Machine-learning estimates, not calculations

* BN (space group P63/mmc), Be interstitial carrying total charge 0, hexagonal: ML-r2SCAN diffusion barrier 0.27 eV
* TiO2 (space group P42/mnm), W on interstitial sites, q = +2, rutile: surrogate r2SCAN migration barrier 1.86 eV
* zinc-blende GaAs, Sr_Ga-Ni_i complex: surrogate HSE06 (remark: shallow levels aren't counted) transition level for +1/0 relative to the VBM 0.33 eV
* cubic BAs, complex of arsenic substituting for boron and an extra, interstitial cobalt atom: estimated HSE06 (remark: shallow levels aren't counted) thermodynamic charge transition level (+3/+2) from the valence band 0.08 eV
* monoclinic Ga2O3, molybdenum at a gallium site paired with substitutional titanium on the gallium sublattice: ML-estimated HSE06 complex binding energy, Mo_Ga(+3) + Ti_Ga(+1) → Mo_Ga–Ti_Ga(+4) -1 eV
* 3C-SiC, nearest-neighbour pair of the Na_i defect and the Au_Si substitutional defect: ML-predicted HSE06 (remark: shallow levels aren't counted) E(-1/-2) − E_VBM 2.23 eV
* bixbyite Y2O3, nearest-neighbor pair of zinc at an yttrium site and magnesium replacing an yttrium atom: ML-HSE06 binding energy with pair and constituents neutral 0.95 eV
* AlN, +1 state of interstitially diffusing I, wurtzite: ML-predicted r2SCAN energy barrier for diffusion (excluding formation) 1.55 eV
* HfO2 (space group Pca21), P_Hf-S_O complex: ML-predicted HSE06 (remark: shallow levels aren't counted) ε(+1/-1) − E_V 4.39 eV
* HfZrO4 (space group Pc), nearest-neighbor pair of interstitial F and a Sr_Zr substitution, an ordered alloy: ML-predicted HSE06 neutral complex dissociation energy 1.47 eV
* garnet Y3Al5O12, C atom at an interstitial site carrying total charge +4: estimated r2SCAN migration barrier 1.44 eV
* rutile SnO2, complex of substitutional N on the O sublattice and an Y atom occupying a Sn site: surrogate HSE06 complex binding energy, N_O(+4) + Y_Sn(0) → N_O–Y_Sn(+4) 2.4 eV
* silicon, interstitial Li next to interstitial Li: estimated HSE06 (remark: shallow levels aren't counted) location of ε(+2/0) above the valence band edge 0.96 eV
* zinc-blende ZnSe, complex of substitutional tantalum on the zinc sublattice and the selenium vacancy: ML-HSE06 (remark: shallow levels aren't counted) E(+1/-1) − E_VBM 1.75 eV
* monoclinic ZrO2, complex of one Ta atom in place of a host Zr atom and interstitial K at nearest-neighbour separation: ML-estimated HSE06 pair binding energy (Ta_Zr(0) + K_i(-1) → Ta_Zr–K_i(-1)) 0.32 eV
* bixbyite In2O3, substitutional beryllium on the indium sublattice next to a fluorine interstitial: ML-predicted HSE06 binding energy, neutral complex from neutral partners 0.97 eV
* wurtzite GaN, Cd on Ga's site next to P on Ga's site: ML-predicted HSE06 binding energy of the +1 complex 1.18 eV
* Cu2O, interstitial Au atom [-1], cuprite: ML-estimated r2SCAN rate-limiting migration barrier 0.34 eV
* α-quartz GeO2 (space group P3121), Mg_Ge-N_O pair: ML-estimated HSE06 stabilization energy of the pair in Mg_Ge(-2) + N_O(-1) → Mg_Ge–N_O(-3) -1.98 eV
* hexagonal La2O3 (space group P-3m1), Hf_La substitution paired with Ti on the La site: ML-predicted HSE06 energy released by the reaction Hf_La(+1) + Ti_La(0) → Hf_La–Ti_La(+1) 0.19 eV
* α-Al2O3, B on Al's site next to P on O's site: ML-HSE06 (remark: shallow levels aren't counted) ε(-1/-3) measured down from the conduction band edge 0.33 eV
* ZrSiO4, interstitial Sn in charge state +4, zircon-type: ML-predicted HSE06 migration barrier 1.5 eV
* zinc-blende GaSb (space group F-43m), Cu on Ga's site next to Sr on Ga's site: ML-HSE06 (remark: shallow levels aren't counted) location of ε(0/-1) above the valence band edge 0.08 eV
* diamond-cubic Ge (space group Fd-3m), Zn in place of one Ge atom next to interstitial Be: ML-HSE06 complex binding energy with E_F at the valence band's top 1.58 eV
* wurtzite BeO, substitutional germanium on the beryllium sublattice paired with a Zn_Be substitution: ML-estimated HSE06 (remark: shallow levels aren't counted) ε(0/-2) referenced to the valence band edge 7.91 eV
* crystalline InGaZnO4, with Ga and Zn ordered in rows, oxygen in place of one gallium atom paired with substitutional rhenium on the zinc sublattice: ML-predicted HSE06 (remark: shallow levels aren't counted) energy of the +4/+3 transition below the conduction band bottom 2.01 eV
* rhombohedral LaAlO3 (space group R-3c), tantalum replacing a lanthanum atom next to an O_i interstitial: ML-predicted HSE06 (remark: shallow levels aren't counted) position of the +3/+2 level above the VBM 0.34 eV
* wurtzite ZnO, one Sc atom in place of a host Zn atom in the first coordination shell of Ca on the Zn sublattice: estimated HSE06 complex binding energy with E_F at the valence band's top 0.06 eV
* hafnon, HfSiO4, F_O-Lu_Si pair: ML-HSE06 (remark: shallow levels aren't counted) +1/0 charge-state transition energy above the VBM 0.73 eV
* α-quartz SiO2, As_Si substitution paired with interstitial K: estimated HSE06 (remark: shallow levels aren't counted) +2/+1 ionization level above the VBM 2.9 eV
* B3 AlAs, complex of Cd in place of one Al atom and Si on the Al site: estimated HSE06 binding energy evaluated at the conduction band's bottom 0.41 eV
* TiC, Re_Ti-V_Ti pair, rock-salt: ML-r2SCAN migration energy 5.34 eV